Estimates from a network trained on simulations for real and hypothetical materials (not calculations)

* Zn(0001) in contact with diamond-type C(111): ML-r2SCAN+rVV10 (remark: this method failed a lab check) work of separation 0.62 J/m²
* Be2PO3N(101) (Pnma), from the bulk band edges: ML-r2SCAN ionization energy 7.45 eV
* C12H9Br2FN2Zn (P-1): ML-r2SCAN+rVV10 electron effective mass 6.6 electron masses
* In2AlAs3 (Imm2), carriers: electrons: ML-HSE06 with spin-orbit coupling where it matters, over all directions electron effective mass 0.079 electron masses
* bilayer HfPt2S2: ML-r2SCAN+rVV10 (remark: this method failed a lab check) work of separation 0.432 J/m²
* ZrIr5 (Cmmm), (151) surface: ML-r2SCAN work function 4.75 eV
* I4/mcm CuAl2(211) on F-43m GaN(110): ML-r2SCAN+rVV10 (remark: this method failed a lab check) work of separation 2.26 J/m²
* Bi2PdZrO6 (C2), point defect Sr_Bi, growth conditions giving the lowest defect formation energy: ML-r2SCAN with HSE06 band edges (remark: further charges may be stable) formation energy with Fermi level in mid gap -0.16 eV